Machine-learning estimates, not calculations

surrogate HSE predicts that a missing La atom adjacent to a Sn dopant on a La site in A-lanthanum(III) oxide has a binding energy E_b for Sn_La (q = +1) + v_La (q = -3) ⇌ (Sn_La-v_La) (q = -2) (positive means attraction) of 0.66 eV.